strontium zinc zirconium oxide (SrZnZrO<sub>4</sub>) (Imma, orthorhombic)
functional: ML-r2SCAN
effective mass (holes): 2.0 m_0

tantalum nickel selenide (Ta<sub>2</sub>NiSe<sub>6</sub>) (C2/m, monoclinic), neutral missing selenium atom (v<sub>Se</sub>), in the selenium-rich limit
functional: ML-r2SCAN+rVV10
defect formation energy: 1.8 eV

Li<sub>2</sub>GeVO<sub>5</sub> (P4/nmm, tetragonal)
functional: ML-r2SCAN
remark: without LO-TO splitting
ω<sub>max</sub>(Γ): 927 1/cm

monolayer GaSe on V(110)
functional: ML-r2SCAN+rVV10 with HSE06 band edges
remark: this method failed a lab check
Schottky barrier height for electrons: 1.5 eV